Cd0.3125Hg0.6875Te–Ga0.6875In0.3125Sb heterointerface, (001) orientation, at the in-plane lattice constant of CdTe | ML-HSE06 + spin-orbit coupling (remark: this method failed a lab check) | electron barrier from the first layer into the second 0.26 eV